# Surrogate-model predictions for materials that may not exist (not first-principles results)

At the ML-DFT-r2SCAN level, TiTaMg2Si4 (P4mm) shows an elastic constant (C11) of 220 GPa.

According to ML-DFT-r2SCAN, BiCo<sub>3</sub> (R-3m) has an elastic constant (C11) of 176 GPa.

According to ML-DFT-r2SCAN, CsSN<sub>2</sub>F (Pnma) has an elastic constant (C11) of 32 GPa.

According to ML-r2SCAN+rVV10, TlSb<sub>10</sub>TeSe<sub>5</sub> (R-3m) has an elastic constant (C11) of 72 GPa.

According to ML-DFT-r2SCAN, TiTaWRh (P4mm) has an elastic constant (C11) of 332 GPa.

According to ML-DFT-r2SCAN, Ti<sub>2</sub>AgMn<sub>3</sub> (P4/mmm) has an elastic constant (C11) of 157 GPa.

According to ML-DFT-r2SCAN, Sr<sub>2</sub>Pt<sub>3</sub>CuGe<sub>4</sub> (P-4m2) has an elastic constant (C11) of 161 GPa.

At the ML-DFT-r2SCAN level, BaMgPt<sub>2</sub>Ga<sub>2</sub> (P-3m1) shows an elastic constant (C11) of 155 GPa.

At the ML-r2SCAN+rVV10 level, Ba10Si6P3 (P-3m1) shows an elastic constant (C11) of 71 GPa.

According to ML-DFT-r2SCAN, Ti<sub>5</sub>CuIn<sub>4</sub> (P4/mmm) has an elastic constant (C11) of 194 GPa.

According to ML-DFT-r2SCAN, SrRh<sub>4</sub>Sb<sub>2</sub> (P4<sub>2</sub>/mnm) has an elastic constant (C11) of 190 GPa.

According to ML-r2SCAN and PBEsol+U, PbLa<sub>2</sub>ZnS<sub>5</sub> (I4mm) has an elastic constant (C11) of 113 GPa.

According to ML-DFT-r2SCAN, La2ZnPN (P21/m) has an elastic constant (C11) of 137 GPa.

According to ML-DFT-r2SCAN, Sr<sub>3</sub>Ga (P4/mmm) has an elastic constant (C11) of 36 GPa.

At the ML-r2SCAN+U level, Cr<sub>3</sub>OF<sub>7</sub> (C222<sub>1</sub>) shows an elastic constant (C11) of 149 GPa.

At the ML-DFT-r2SCAN level, RhTiNi (Pnma) shows an elastic constant (C11) of 286 GPa.